compound & symmetry & case & functional & energy required to interchange two atoms on nearby lattice sites [eV] \\
\hline
Ba2SrPtW2O9 & P-1 & barium–strontium anti-site defect pair, charge: 0 & ML-r²SCAN & 0.04 \\
Pd5Au5Zn2 & C2/m & zinc–gold anti-site defect pair, charge: 0 & ML-r²SCAN & 0.16 \\
MgHf2O5 & Cmcm & hafnium–magnesium anti-site defect pair, charge: 0 & ML-r²SCAN & 0.70 \\
Zr3Sb & Pm-3n & Zr and Sb on each other's sites, charge: 0 & ML-r²SCAN & 1.55 \\